These calculated values have been blurred a little, so none is exact

{"compound": "m-hafnium(IV) oxide", "system": "barium replacing hafnium paired with tungsten replacing hafnium", "method": "approximate hybrid DFT (HSE06)", "(0/-) thermodynamic transition level above the valence band edge [eV]": 3.39}
{"compound": "α-aluminum(III) oxide", "space_group": "R-3c", "system": "magnesium replacing aluminum paired with magnesium replacing aluminum", "method": "approximate hybrid DFT (HSE06)", "(0/-) thermodynamic transition level above the valence band edge [eV]": 1.1}